Machine-learning estimates, not calculations

surrogate r2SCAN+rVV10 predicts that a HoAs(100)/InSb(100) junction (remark: this method failed a lab check: work of separation) has a W$_{sep}$ of 0.73 J/m2.